At the ML-r2SCAN meta-GGA level, Ba₂PdAg₇ [P-4m2] shows a solar absorptivity of the opaque material of 37 %.
At the ML-r2SCAN meta-GGA level, NbRuGe [P-62m] shows a solar absorptivity of the opaque material of 43 %.
At the ML-r2SCAN meta-GGA level, La₆RhIrHg₂ [P312] shows a solar absorptivity of the opaque material of 42 %.
According to ML-r2SCAN meta-GGA, ScHfPtCu [F-43m] has a solar absorptivity of the opaque material of 42 %.
According to ML-r2SCAN meta-GGA, AgGe₂SiP₄ [Fmm2] has a solar absorptivity of the opaque material of 60 %.
At the ML-r2SCAN meta-GGA level, SrCo₂Ga₅ [Immm] shows a solar absorptivity of the opaque material of 43 %.
At the ML-r²SCAN+rVV10 level, Pr3Ge4P2Au3 [Pmmm] shows a solar absorptivity of the opaque material of 47 %.
According to ML-r2SCAN meta-GGA, Zr₂MnAg [P4/mmm] has a solar absorptivity of the opaque material of 41 %.